Estimated by a model fitted to DFT

Crystal & Space group & System & Theory & Remark & Result \\
\hline
2H-tungsten disulfide & - & Be$_{\mathrm{i}}$–Be$_{\mathrm{i}}$ pair & ML-estimated HSE06 & - & binding energy E$_b$ (positive if bound) for neutral defects 0.03 eV \\
garnet YAG & Ia$\bar{3}$d, no. 230 & interstitial chromium diffusion, 3+ charge state & surrogate HSE06 & - & migration barrier 1.18 eV \\
cubic Sc2O3 & Ia-3 & La on Sc's site next to interstitial F & surrogate HSE06 & - & binding energy E$_b$ (positive if bound) for La$_{\mathrm{Sc}}^{×}$ + F$_{\mathrm{i}}^{×}$ → (La$_{\mathrm{Sc}}$–F$_{\mathrm{i}}$)$^{×}$ 0.53 eV \\
beta-silicon nitride & - & Sc$_{\mathrm{Si}}$–H$_{\mathrm{i}}$ pair & estimated HSE06 & - & binding energy E$_b$ (positive if bound) for neutral defects 4.68 eV \\
theta-alumina & - & Ga$_{\mathrm{Al}}$–K$_{\mathrm{i}}$ pair & estimated HSE06 & shallow levels aren't counted & (-/+) thermodynamic transition level above the valence band edge 5.93 eV \\
diamond-cubic silicon & Fd$\bar{3}$m, no. 227 & migration of the Pd$_{\mathrm{Si}}$–V$_{\mathrm{Si}}$ pair, neutral charge state & ML-predicted r2SCAN & - & migration barrier 1.22 eV \\
3C-silicon carbide & F$\bar{4}$3m, no. 216 & interstitial phosphorus diffusion, neutral charge state & ML-r2SCAN & - & migration barrier 1.53 eV \\
HfZrO4 & Pc & Be on Zr's site next to interstitial O, an ordered alloy & ML-HSE06 & shallow levels aren't counted & (0/+) thermodynamic transition level above the valence band edge 0.95 eV \\
zinc blende SiGe & F$\bar{4}$3m, no. 216 & As$_{\mathrm{Si}}$–H$_{\mathrm{Si}}$ pair, ordered alloy phase & ML-predicted HSE06 & - & binding energy E$_b$ (positive if bound) for As$_{\mathrm{Si}}^{•}$ + H$_{\mathrm{Si}}$′′ → (As$_{\mathrm{Si}}$–H$_{\mathrm{Si}}$)′ 0.67 eV \\
baddeleyite (zirconia) & - & Al$_{\mathrm{Zr}}$–S$_{\mathrm{O}}$ pair & ML-HSE06 & shallow levels aren't counted & (+/3+) thermodynamic transition level above the valence band edge 2.03 eV \\
bixbyite In2O3 & Ia-3 & C on In's site next to Sc on In's site & ML-estimated HSE06 & - & binding energy E$_b$ (positive if bound) for C$_{\mathrm{In}}^{•}$ + Sc$_{\mathrm{In}}^{×}$ → (C$_{\mathrm{In}}$–Sc$_{\mathrm{In}}$)$^{•}$ 0.36 eV \\
α-quartz silica & P3$_2$21, no. 154 & Al$_{\mathrm{Si}}$–Nb$_{\mathrm{Si}}$ pair & ML-estimated HSE06 & shallow levels aren't counted & (-/0) thermodynamic transition level above the valence band edge 5.65 eV \\
2H-WSe2 & P63/mmc & Ga on W's site next to interstitial H & ML-estimated HSE06 & shallow levels aren't counted & (-/0) thermodynamic transition level above the valence band edge 0.21 eV \\
α-quartz germanium dioxide & P3$_1$21, no. 152 & interstitial chromium diffusion, neutral charge state & ML-predicted r2SCAN & - & migration barrier 1.07 eV \\
h-BN & P63/mmc & N on B's site next to a vacancy of B & ML-HSE06 & shallow levels aren't counted & (3-/2-) thermodynamic transition level above the valence band edge 5.26 eV \\
wurtzite gallium nitride & P6$_3$mc, no. 186 & O$_{\mathrm{N}}$–Cu$_{\mathrm{i}}$ pair & ML-estimated HSE06 & - & binding energy E$_b$ (positive if bound) for O$_{\mathrm{N}}^{•}$ + Cu$_{\mathrm{i}}^{•}$ → (O$_{\mathrm{N}}$–Cu$_{\mathrm{i}}$)$^{••}$ -0.47 eV \\